ML estimates (not simulated directly).

| Compound | Symmetry | Case | Functional | Remark | (−/0) acceptor level above the valence band [eV] |
|---|---|---|---|---|---|
| Y-114 | Cmc21 | V_Co | ML-HSE06 | further charges may be stable | 0.98 |
| CdHf(PO4)2 | C2/m | Hf vacancy | ML-HSE06 | further charges may be stable | 1.42 |
| Ti2Pt2SnSi | Pm | V_Si | ML-r2SCAN with HSE06 band edges | further charges may be stable | 0.62 |
| KAuS | Cmcm | K on Au's site | ML-r2SCAN with HSE06 band edges | further charges may be stable | 2.75 |